Output of a DFT surrogate for materials that may not exist.

Compound; Symmetry; Case; Theory; Remark; Result
Cr2GeTe6; P-31m; -; ML-DFT (PBEsol); -; shear modulus 16.1 GPa
Sr5Al2Sb6; P21/c; -; ML-hybrid DFT (HSE06); -; electronic permittivity 9.9
Al; Fm-3m; single strontium impurity atom; ML-DFT (r2SCAN); -; heat of solution from its element 1.71 eV
a-HfO2 with a VZn metal gate; -; -; ML-DFT (r2SCAN); a learned potential made the glass; unrelaxed work of separation 1.48 J/m²
potassium molybdenum oxide (K3MoO5); I4/m; K_Mo–Mo_K double antisite, charge: 0; ML-DFT (r2SCAN); -; energy to exchange two nearby atoms 5.05 eV
C8H8N2; P212121; -; ML-hybrid DFT (HSE06); -; electronic permittivity 2.88
a-SiO2 with a V3Re metal gate; -; -; ML-DFT (r2SCAN); a learned potential made the glass; unrelaxed work of separation 2.34 J/m²
Sb2Pd3Se2S2; Imma; -; ML-r²SCAN+rVV10; -; formation energy -0.34 eV per atom